Output of a DFT surrogate for real and hypothetical materials (not first-principles results):

formula; symmetry; functional; bulk modulus [GPa]
rubidium cerium uranium nitride (Rb2CeUN4); P2/m; ML-r²SCAN+rVV10; 93